Read every value below as a machine-learned estimate of what the stated method would give, not as a calculation or measurement. Some random noise has been added.

We consider interstitial Co at the interface of Si(111) with an overlayer of Al (fcc) (remark: an idealized interface), for which the ML-estimated DFT-r2SCAN segregation energy (minimum dopant energy over interface sites minus its energy within the semiconductor) is -1.6 eV.
Density functional theory with ML-estimated DFT-HSE06 puts the pair binding energy (positive means attraction) for neutral pair from neutral constituents for Ca on Ge's site next to Ni on Ge's site in diamond-cubic Ge (Fd-3m) at about 1.6 eV.
In ML-estimated DFT-HSE06, the total cluster binding energy associated with a vacancy with two Si and two B on neighbouring lattice sites in α-germanium (remark: all defects neutral) is -0.25 eV.
According to ML-estimated DFT-HSE06, the stepwise interstitial binding energy for the complex formed when a single Pd interstitial joins a vacancy with three Mg on neighbouring lattice sites in diamond-cubic Ge (Fd-3m) (remark: all defects neutral) equals 2.0 eV.
For Re at a substitutional site next to an Au interstitial defect in diamond cubic Si, the binding energy (positive if they attract) (between neutral defects) at the ML-estimated DFT-HSE06 level of theory is 1.15 eV.
